In$_{2}$SnO$_{5}$ [I4cm], H interstitial ($\mathrm{H_{i}}$)
functional: an ML model of the study of a defect (r2SCAN, against HSE06's band edges, with one trapped carrier's self-interaction removed)
remark: further charges may be stable
ΔH$_{f}$ of the defect at E$_{F}$ = E$_{VBM}$ + E$_{g}$/2 in its most favorable growth limit: -0.8 eV

Sr$_{2}$CaBN$_{3}$ [P4/mmm], Si on the B site (SiB), Δμ at the growth limit of lowest defect ΔH$_{f}$
functional: ML-r2SCAN with HSE06 band edges
remark: further charges may be stable
formation energy (E$_{F}$ = E$_{g}$/2): 2.6 eV

Ga$_{7}$AlP$_{8}$ [F$\bar{4}$3m], Mn on the Ga site (MnGa), Δμ at the growth limit of lowest defect ΔH$_{f}$
functional: ML-r2SCAN with HSE06 band edges
remark: further charges may be stable
formation energy (E$_{F}$ = E$_{g}$/2): 0.6 eV

sodium zinc phosphate (NaZnPO$_{4}$) [P2$_{1}$/c], H interstitial ($\mathrm{H_{i}}$), Δμ at the growth limit of lowest defect ΔH$_{f}$
functional: ML-r2SCAN with HSE06 band edges
remark: further charges may be stable
formation energy (E$_{F}$ = E$_{g}$/2): 1.1 eV

Sr$_{2}$HfO$_{4}$ [P4$_{2}$/ncm], Al on the Hf site (AlHf)
functional: an ML model of the study of a defect (r2SCAN, against HSE06's band edges, with one trapped carrier's self-interaction removed)
remark: further charges may be stable
ΔH$_{f}$ of the defect at E$_{F}$ = E$_{VBM}$ + E$_{g}$/2 in its most favorable growth limit: 0.1 eV

PdSiSe3 [C2/m], interstitial Pd, in the growth that favours it most
functional: ML-r2SCAN+rVV10 with HSE06 band edges
remark: further charges may be stable
formation energy (E$_{F}$ = E$_{g}$/2): 1.2 eV

Ba$_{4}$Ti$_{3}$O$_{10}$ [Fmm2], Sb on the O site (SbO), Δμ at the growth limit of lowest defect ΔH$_{f}$
functional: ML-r2SCAN with HSE06 band edges
remark: further charges may be stable
formation energy (E$_{F}$ = E$_{g}$/2): 2.8 eV

Ge4SeS3 [P-1], F on S's site, in the growth that favours it most
functional: ML-r2SCAN+rVV10 with HSE06 band edges
remark: further charges may be stable
formation energy (E$_{F}$ = E$_{g}$/2): 1.2 eV

SrMg$_{3}$TiN$_{4}$ [I4$_{1}$/a], Ta on the Ti site (TaTi), Δμ at the growth limit of lowest defect ΔH$_{f}$
functional: ML-r2SCAN with HSE06 band edges
remark: further charges may be stable
formation energy (E$_{F}$ = E$_{g}$/2): -0.4 eV

Cu2MgSnTe4 [I-42m], As on Te's site, in the growth that favours it most
functional: ML-r2SCAN+rVV10 with HSE06 band edges
remark: further charges may be stable
formation energy (E$_{F}$ = E$_{g}$/2): 0.8 eV

ThSiSeS$_{3}$ [C2], Ag interstitial ($\mathrm{Ag_{i}}$)
functional: an ML model of the study of a defect (r2SCAN, against HSE06's band edges)
remark: further charges may be stable
ΔH$_{f}$ of the defect at E$_{F}$ = E$_{VBM}$ + E$_{g}$/2 in its most favorable growth limit: 0.7 eV

BaVSe4 [Pna21], Se on Ba's site, in the growth that favours it most
functional: ML-r2SCAN+rVV10 with HSE06 band edges
remark: further charges may be stable
formation energy (E$_{F}$ = E$_{g}$/2): 1.0 eV